# Properties predicted by machine learning for known or invented materials

compound	space group	system	theory	remark	result
amorphous Ga13Ge11Sb10Te66	-	-	an ML model of a learned potential	-	dens. 5.51 g cm⁻³
In0.25Al0.75P0.4375Sb0.5625/Zn0.125Mg0.875S0.75Te0.25 on In0.625Ga0.375As(110)	-	-	ML-HSE06 + spin-orbit coupling	this method failed a lab check	valence band offset (first layer relative to the second layer) 1.39 eV
Al(100) contact to 1L SnS	-	-	ML-r²SCAN+rVV10	-	rigid work of separation 0.50 J m⁻²
SrHf0.5Ti0.5O3/Ba0.5Pb0.5HfO3 on SrSnO3(001)	-	-	an ML model of a dielectric-dependent hybrid + spin-orbit coupling	this method failed a lab check	conduction band offset (second layer relative to the first layer) 0.14 eV
Gd2SiO5	P2_1/c	Gd–Si exchange defect, charge: 0	ML-r²SCAN	-	site-exchange energy for two neighboring atoms 4.83 eV
CaMoN3	C2/m	-	ML-r²SCAN	without LO-TO splitting	highest Γ-point phonon frequency 1103 cm^-1
Ca5GeP2 (001) surface	C2/c	from the bulk band edges	ML-HSE	-	ionization potential (IP) 2.76 eV
Li2Sr2Nb3Se10 (100) surface	I4/mmm	-	ML-r²SCAN+rVV10	-	E_vac − E_F 4.84 eV